Task: estimate the ML-r2SCAN+U+rVV10 result for Nb2Sb4O15 (I213, No. 199).
Answer: effective mass (holes) 8.4 m0

Task: estimate the ML-r2SCAN+U result for Ni5SiO7 (R3m, No. 160).
Answer: effective mass (holes) 3.7 m0

Q: What does ML-HSE06 with spin-orbit coupling where it matters, averaged at 300 K, over all directions give for Tl2MgSiO4 (I-42m, No. 121)?
A: The average hole effective mass (HSE06) is 0.97 m0.

Task: estimate the ML-r2SCAN+rVV10 result for C10H8B2S4F4 (C2/m, No. 12).
Answer: effective mass (holes) 2.50 m0

Q: What does ML-DFT-r2SCAN give for Gd2Cr3B4O18 (Imm2, No. 44)?
A: The effective mass (holes) is 9.6 m0.

Task: estimate the ML-r2SCAN+rVV10 result for Rb2BrCl5 (R-3m, No. 166).
Answer: effective mass (holes) 2.79 m0

Task: estimate the ML-DFT-r2SCAN result for Sr3LaSm6V3O21 (P21/m).
Answer: effective mass (holes) 5.0 m0

Task: estimate the ML-r2SCAN+rVV10 result for Ge15H14N2OLi2 (P-1, No. 2).
Answer: effective mass (holes) 1.22 m0